# Surrogate-model predictions for possibly hypothetical materials (not calculations)

ML-DFT-r2SCAN predicts that the Ga-Cu-Ir compound GaCu4Ir [#47] has a N(EF) of 0.358 per eV per atom.
ML-DFT-r2SCAN predicts that Ba6Sr2Ca3Yb2Ga [#115] has a N(EF) of 0.86 per eV per atom.
ML-DFT-r2SCAN predicts that Co3Ni [P63/mmc] has a N(EF) of 0.490 per eV per atom.
ML-DFT-r2SCAN gives La3Y23Sc7Si19 (lanthanum yttrium scandium silicide) [#164] a N(EF) of 0.497 per eV per atom.
ML-DFT-r2SCAN predicts that the Y-Mn-In compound YMn6In6 [#44] has a N(EF) of 0.540 per eV per atom.
ML-DFT-r2SCAN gives Al3V24Fe4Co9W3 [#5] a N(EF) of 0.75 per eV per atom.
ML-DFT-r2SCAN predicts that MnCuNi4SnPt [P63/mmc] has a N(EF) of 0.566 per eV per atom.
ML-DFT-r2SCAN gives the Ba-Zn compound BaZn2 [#191] a N(EF) of 0.77 per eV per atom.
ML-r2SCAN+rVV10 gives PtAsSe4 [#2] a N(EF) of 0.409 per eV per atom.
ML-DFT-r2SCAN gives Sr2Pt2In [Immm] a N(EF) of 0.460 per eV per atom.
ML-DFT-r2SCAN predicts that Ga7C (gallium carbide) [#14] has a N(EF) of 0.207 per eV per atom.
ML-DFT-r2SCAN predicts that the Ba-Ir-Ag compound BaIr6Ag2 [#123] has a N(EF) of 0.81 per eV per atom.
ML-DFT-r2SCAN gives La8CuIr3Pt4 [R-3m] a N(EF) of 0.412 per eV per atom.
ML-DFT-r2SCAN predicts that Y3NiPt2In3 [P-62m] has a N(EF) of 0.78 per eV per atom.
ML-DFT-r2SCAN predicts that Ti4AlSiC2 [#187] has a N(EF) of 0.346 per eV per atom.
ML-DFT-r2SCAN gives the Ba-Ru-In compound BaRu2In [#166] a N(EF) of 0.74 per eV per atom.
ML-DFT-r2SCAN gives Ca3Al8P4Ru8 [#187] a N(EF) of 0.411 per eV per atom.
ML-DFT-r2SCAN gives CaZrAuGe (calcium zirconium gold germanide) [#216] a N(EF) of 0.603 per eV per atom.
ML-DFT-r2SCAN gives the La-Y-Co-Ir compound La2Y4Co3Ir9 [#166] a N(EF) of 0.613 per eV per atom.
ML-DFT-r2SCAN predicts that Mo2Te (molybdenum telluride) [#63] has a N(EF) of 0.547 per eV per atom.
ML-DFT-r2SCAN predicts that the W-Mn compound WMn3 [#194] has a N(EF) of 0.72 per eV per atom.
ML-r2SCAN+rVV10 gives AuGeTe [#29] a N(EF) of 0.469 per eV per atom.
ML-DFT-r2SCAN predicts that LaYGa2 [Amm2] has a N(EF) of 0.636 per eV per atom.
ML-DFT-r2SCAN predicts that GeMg14Pt [#6] has a N(EF) of 0.345 per eV per atom.